# Properties predicted by machine learning for possibly hypothetical materials (not first-principles results)

When Ga1 Hf1 O5 Sc1 (space group P-1, triclinic) is calculated with ML-HSEsol, the estimated E$_{gap}$ is 5.8 eV.
When Cu1 F2 Sb1 (space group C2/m, monoclinic) is calculated with ML-HSE06, the estimated E$_{gap}$ is 0.1 eV.
We ran ML-HSE06 on Br3 Cd1 Rb1 (space group P4/mbm, tetragonal) and found that its estimated E$_{gap}$ is 3.0 eV.
When Ba2 Sb2 Te3 (space group R-3m, rhombohedral) is calculated with ML-HSE06 with spin-orbit coupling, the estimated E$_{gap}$ is 0.0 eV.